Estimates for ideal, clean interfaces

ML-estimated r²SCAN+rVV10 predicts that Pnnm NiSb2(010) on Fm-3m TiC(100) has a W_sep of 1.18 J/m^2.

ML-estimated r²SCAN+rVV10 predicts that Fd-3m PrPt2(110) on I4/mcm W5Si3(110) has a W_sep of 3.66 J/m^2.

ML-estimated r²SCAN+rVV10 predicts that the Fm-3m TaC(100)/P6/mmm FeSn(0001) interface has a W_sep of 2.98 J/m^2.

ML-estimated r²SCAN+rVV10 predicts that I4/mmm TiAl3(001) on P63mc MgTe(11-20) (remark: this method failed a lab check: work of separation) has a W_sep of 1.21 J/m^2.

ML-estimated r²SCAN+rVV10 gives the Pm-3m RuAl(100)/Pm-3m Ti3AlN(100) interface a W_sep of 7.13 J/m^2.

ML-estimated r²SCAN+rVV10 gives R-3m SrCN2(01-12) on P213 RuSi(110) a W_sep of 0.94 J/m^2.

ML-estimated r²SCAN+rVV10 gives the R-3c LaCuO3(11-20)/F-43m ZnS(110) interface (remark: this method failed a lab check: work of separation) a W_sep of 1.12 J/m^2.

ML-estimated r²SCAN+rVV10 gives the Fm-3m TiN(100)/Pmn21 Cu3AsS4(010) interface (remark: this method failed a lab check: work of separation) a W_sep of 1.13 J/m^2.

ML-estimated r²SCAN+rVV10 gives the P63/mmc Zn(0001)/Pbcn Mo2C(111) interface a W_sep of 3.05 J/m^2.

ML-estimated r²SCAN+rVV10 gives the Im-3m Fe(110)/Fm-3m Co2MnSi(111) interface a W_sep of 4.74 J/m^2.

ML-estimated r²SCAN+rVV10 predicts that the I4/mcm Mo5Si3(110)/R-3m Y2C(10-14) interface has a W_sep of 2.59 J/m^2.

ML-estimated r²SCAN+rVV10 predicts that the R3m NiS(11-20)/Pm-3m NdCd(100) interface has a W_sep of 3.62 J/m^2.

ML-estimated r²SCAN+rVV10 predicts that the Cmcm HfGe2(001)/I4/mmm In(001) interface has a W_sep of 1.31 J/m^2.

ML-estimated r²SCAN+rVV10 gives the C2/c NdNbO4(22-1)/P41212 TeO2(110) interface a W_sep of 1.01 J/m^2.

ML-estimated r²SCAN+rVV10 gives P63mc MoN(10-10) on Pnma Cr3C2(001) a W_sep of 5.86 J/m^2.

ML-estimated r²SCAN+rVV10 gives P63/mmc NiSb(10-11) on P63mc InN(11-20) (remark: this method failed a lab check: work of separation) a W_sep of 1.83 J/m^2.